Machine-learning estimates, not calculations

Compound & Symmetry & System & Theory & Remark & Result \\
\hline
zinc-blende GaAs & F-43m & nearest-neighbour pair of Si on the Ga sublattice and interstitial Ni & ML-estimated HSE06 & - & binding energy associated with Si_Ga(+1) + Ni_i(0) → Si_Ga–Ni_i(+1) 0.1 eV \\
fluorite CeO2 & - & Cl replacing an O atom next to Ge in place of one Ce atom & ML-HSE06 & - & binding energy of the pair in charge state -1 1.05 eV \\
GaSb & - & mobile interstitial Ge, q = -2, zinc-blende & estimated r2SCAN & - & energy barrier for diffusion (excluding formation) 0.88 eV \\
zinc-blende InP & F-43m & first-neighbour pair formed by Si on the In sublattice and the Ge-on-In substitution & surrogate HSE06 & - & binding energy (positive if they attract) (Fermi level at the valence band's top) -0.34 eV \\
α-quartz SiO2 & - & Sr on Si's site next to a vacancy of O & surrogate HSE06 & shallow levels aren't counted & (+2/+1) level measured from the valence band maximum 0.97 eV \\
bixbyite Y2O3 & - & Li substituting for Y paired with substitutional Mg on the Y sublattice & ML-predicted HSE06 & shallow levels aren't counted & 0/-1 level, VBM-referenced 1.24 eV \\
zinc-blende CdTe & - & Au on interstitial sites [+1] & surrogate HSE06 & - & migration enthalpy 0.54 eV \\
4H-SiC & P63mc & nearest-neighbor pair of the Si vacancy and a Te atom occupying a Si site & estimated HSE06 & - & neutral complex dissociation energy 3.52 eV \\
rhombohedral LaAlO3 & - & Ca at a site normally held by La as a nearest neighbour of one Ag atom in place of a host La atom & ML-HSE06 & - & neutral binding energy 0.56 eV \\
Hf0.5Zr0.5O2 in hafnia's polar orthorhombic form, with Hf and Zr in alternate (001) planes & - & B on Hf's site next to a vacancy of Zr & estimated HSE06 & - & binding energy for E_F pinned at the conduction band's bottom -0.38 eV \\
2H-MoS2 & P63/mmc & nearest-neighbour configuration of substitutional Ca on the Mo site and a single S interstitial & estimated HSE06 & - & association energy for Ca_Mo(-1) + S_i(+2) → Ca_Mo–S_i(+1) 2.17 eV \\
wurtzite GaN & P63mc & extra C atom between lattice sites next to Cd substituting for Ga & ML-predicted HSE06 & shallow levels aren't counted & ε(0/-1) referenced to the valence band edge 2.47 eV \\
baddeleyite (ZrO2) & - & Y on Zr's site next to interstitial O & ML-predicted HSE06 & - & binding energy (positive if they attract) (Fermi level at mid-gap) 0.03 eV \\
Si2N2O & Cmc21 & substitutional Li on the Si site in the first coordination shell of Zr at a site normally held by Si & ML-HSE06 & - & association energy for Li_Si(-1) + Zr_Si(0) → Li_Si–Zr_Si(-1) 0.92 eV \\
hexagonal BN & - & Si-on-N substitution adjacent to Sr occupying one B site & ML-estimated HSE06 & shallow levels aren't counted & transition level below conduction band (0/-1) 1.59 eV \\
zinc-blende ZnS & - & Na on Zn's site next to Sr on Zn's site & surrogate HSE06 & - & binding energy (positive if they attract) (Na_Zn(-1) + Sr_Zn(0) → Na_Zn–Sr_Zn(-1)) -0.03 eV \\
monoclinic HfO2 & - & Cd_Hf-Na_Hf pair & surrogate HSE06 & - & binding energy of the neutral pair 0.93 eV \\
rutile SnO2 & P42/mnm & Ge substituting for Sn in the first coordination shell of Be substituting for Sn & ML-estimated HSE06 & - & fixed-charge binding energy (q = 0) 0.37 eV \\
diamond-cubic Ge & - & nearest-neighbor pair of a Zn_Ge substitution and a Cl_Ge substitution & ML-estimated HSE06 & - & charge-neutral pair binding energy 2.79 eV \\
diamond & - & B_C-Cr_i pair & ML-HSE06 & shallow levels aren't counted & position of the 0/-1 level above the VBM 5.04 eV \\
wurtzite AlN & P63mc & C substituting for Al adjacent to the Ti_Al substitutional defect & ML-HSE06 & shallow levels aren't counted & -3/-4 transition level relative to the CBM (downward) 0.25 eV \\
cubic Sc2O3 & - & complex of the Ag-on-Sc substitution and Y substituting for Sc at nearest-neighbour separation & surrogate HSE06 & - & fixed-charge binding energy (q = -2) 0.17 eV \\
CaF2 & Fm-3m & C on Ca's site next to W on Ca's site & ML-predicted HSE06 & - & pair binding energy at total charge -5 1.65 eV \\
zinc-blende ZnTe & - & W_int [0] & estimated HSE06 & - & diffusion barrier 1.24 eV \\
bixbyite In2O3 & - & Ga_In-C_i pair & ML-estimated HSE06 & - & charge-conserving binding energy for Ga_In(0) + C_i(+2) → Ga_In–C_i(+2) 0.89 eV \\
alpha-Al2O3 & - & single B atom replacing Al immediately neighbouring the Hf_Al substitutional defect & ML-predicted HSE06 & shallow levels aren't counted & transition level for -1/-2 relative to the VBM 7.37 eV \\
tetragonal SrTiO3 & I4/mcm & Mg_Sr-W_Sr pair & ML-HSE06 & - & energy released by the reaction Mg_Sr(0) + W_Sr(+3) → Mg_Sr–W_Sr(+3) 0.18 eV \\
wurtzite BeO & P63mc & nearest-neighbor pair of an extra, interstitial Cr atom and substitutional F on the O sublattice & ML-HSE06 & - & binding energy (positive if they attract) (Fermi level at the valence band's top) -2.02 eV \\
B4 ZnO & - & Cd on the Zn sublattice next to the As-on-O substitution & ML-HSE06 & shallow levels aren't counted & +3/+2 charge-state transition energy above the VBM 0.27 eV \\
silicon & - & complex of substitutional palladium on the silicon sublattice and a copper atom at an interstitial site & ML-HSE06 & shallow levels aren't counted & energy of the 0/-1 transition above the valence band top 0.85 eV \\
YF3 & Pnma & +2 state of Sr in interstitial configuration, orthorhombic & ML-estimated HSE06 & - & migration enthalpy 1.6 eV \\
bulk 2H-WSe2 & - & O replacing a Se atom paired with a Ta_W substitution & surrogate HSE06 & shallow levels aren't counted & position of the 0/-1 level above the VBM 0.07 eV \\